Estimated by a model fitted to DFT

Task: estimate the estimated HSE result for a manganese–tin defect pair (Mnᵢ–Sn_Hf) in o-hafnium(IV) oxide in Pca2₁.
Answer: binding energy for Sn_Hf⁰ + Mnᵢ⁰ -> (Sn_Hf-Mnᵢ)⁰ (isolated defects minus complex) 0.29 eV